Predictions of a model fitted to DFT for possibly hypothetical materials (not first-principles results):

hexagonal SrAs(10-10)/tetragonal BaTiO3(110) stack by ML-r2SCAN+rVV10 (remark: this method failed a lab check) => separation work 1.4 J/m2